formula & space group & case & method & formation energy E$_{f}$ [eV] \\
\hline
Zn$_{3}$Au$_{4}$ & I4/mmm, tetragonal & neutral gold-site vacancy, Au-rich & ML-r2SCAN & 0.40 \\
Cd$_{2}$Mg$_{2}$Ag$_{3}$Tl$_{5}$Na$_{2}$S$_{14}$ & P2$_{1}$, monoclinic & neutral silver-site vacancy, Ag-rich & ML-r2SCAN & 1.45 \\
Pd$_{14}$FeCr & P$\bar{1}$, triclinic & neutral iron-site vacancy, Fe-rich & ML-r2SCAN & 1.85 \\
InYSe$_{3}$ & P3m1, trigonal & neutral selenium-site vacancy, Se-rich & ML-r²SCAN+rVV10 & 2.02 \\
Hf4InAu2 & C2/m & neutral Au vacancy, Au-rich & ML-r2SCAN & 2.68 \\
Hg$_{2}$RuBa$_{2}$La$_{2}$ & C2/m, monoclinic & neutral mercury-site vacancy, Hg-rich & ML-r2SCAN & 1.16 \\
Zn$_{2}$CrZr & Pbam, orthorhombic & neutral zirconium-site vacancy, Zr-rich & ML-r2SCAN & 2.68 \\
MgBa4Se5 & I-4 & neutral Se vacancy, Se-rich & ML-HSE06 & 4.51 \\